Hf1 O3 Sr1 (space group Pnma, No. 62), Sr vacancy (V$_\text{Sr}$) diffusion, ion charge: 2, path: the easiest / ML-HSE06 on a learned potential's paths / migration barrier: 3.4 eV